Estimated by a model fitted to DFT

ML-estimated r2SCAN+rVV10 run on cubic MgPd (110) on top of monoclinic ZnSiO3 (110) (remark: this method failed a lab check: work of separation) finished: W_sep = 1.36 J m⁻²
ML-estimated r2SCAN+rVV10 run on cubic HfRu (100) on top of SiO2 (001) (P41212) (remark: this method failed a lab check: work of separation) finished: W_sep = 2.98 J m⁻²
ML-estimated r2SCAN+rVV10 run on rhombohedral NaHoS2 (0001) on top of TiO2 (101) (I41/amd) finished: W_sep = 0.51 J m⁻²
ML-estimated r2SCAN+rVV10 run on cubic AcH2 (111) on top of rhombohedral La4Ti3O12 (0001) (remark: this method failed a lab check: work of separation) finished: W_sep = 0.79 J m⁻²
ML-estimated r2SCAN+rVV10 run on tetragonal Sn (101) on top of hexagonal AuSn (10-10) finished: W_sep = 1.08 J m⁻²
ML-estimated r2SCAN+rVV10 run on Fd-3m Lu2Ti2O7(110) on P4mm BaTiO3(100) finished: W_sep = 1.18 J m⁻²
ML-estimated r2SCAN+rVV10 run on tetragonal SnO (001) on top of cubic TiPtGe (100) finished: W_sep = 1.19 J m⁻²
ML-estimated r2SCAN+rVV10 run on hexagonal NbN (10-11) on top of cubic ScSe (100) finished: W_sep = 2.45 J m⁻²
ML-estimated r2SCAN+rVV10 run on cubic ZnAl2O4 (110) on top of monoclinic BiScO3 (010) finished: W_sep = 2.23 J m⁻²
ML-estimated r2SCAN+rVV10 run on I4/mmm Pt2Si(112) on Pm-3m KZnF3(110) (remark: this method failed a lab check: work of separation) finished: W_sep = 0.55 J m⁻²
ML-estimated r2SCAN+rVV10 run on anti-ThCr2Si2-type Gd2BiO2 (001) on top of perovskite YScO3 (001) (remark: this method failed a lab check: work of separation) finished: W_sep = 1.82 J m⁻²
ML-estimated r2SCAN+rVV10 run on hexagonal Hf3Al3C5 (0001) on top of tetragonal NbP (101) finished: W_sep = 2.68 J m⁻²
ML-estimated r2SCAN+rVV10 run on interface between K (110) and anti-anatase-structured Mo2N (100) (remark: this method has passed no lab check, and failed one on pairs that react) finished: W_sep = 0.92 J m⁻²
ML-estimated r2SCAN+rVV10 run on AuCu3-type TmIn3 (100) on top of hexagonal ZrB2 (10-11) finished: W_sep = 2.52 J m⁻²
ML-estimated r2SCAN+rVV10 run on hexagonal TaSi2 (10-10) on top of tetragonal ZnSnAs2 (110) (remark: this method failed a lab check: work of separation) finished: W_sep = 1.81 J m⁻²
ML-estimated r2SCAN+rVV10 run on cubic GaSb (110) on top of orthorhombic Gd3NbO7 (100) finished: W_sep = 0.95 J m⁻²
ML-estimated r2SCAN+rVV10 run on P4/nmm ZrS(001) on Pm-3m MgAg(110) finished: W_sep = 0.83 J m⁻²
ML-estimated r2SCAN+rVV10 run on Fm-3m PtIn2(111) on I-42d CuAlS2(110) (remark: this method failed a lab check: work of separation) finished: W_sep = 0.79 J m⁻²
ML-estimated r2SCAN+rVV10 run on C15 LuIr2 (100) on top of cubic GaAs (100) (remark: this method failed a lab check: work of separation) finished: W_sep = 2.78 J m⁻²
ML-estimated r2SCAN+rVV10 run on La(001) on IrSi(011) (MnP structure) (remark: this method has passed no lab check, and failed one on pairs that react) finished: W_sep = 3.36 J m⁻²
ML-estimated r2SCAN+rVV10 run on rhombohedral LaCuO3 (11-20) on top of tetragonal Ba4Sb2O (001) (remark: this method failed a lab check: work of separation) finished: W_sep = 1.63 J m⁻²
ML-estimated r2SCAN+rVV10 run on cubic YB6 (110) on top of tetragonal V3B2 (110) finished: W_sep = 4.64 J m⁻²
ML-estimated r2SCAN+rVV10 run on cubic Pd3Sn (100) on top of trigonal MgAl2C2 (0001) (remark: this method failed a lab check: work of separation) finished: W_sep = 3.02 J m⁻²
ML-estimated r2SCAN+rVV10 run on tetragonal Zr5Te4 (110) on top of cubic ScSe (100) finished: W_sep = 0.86 J m⁻²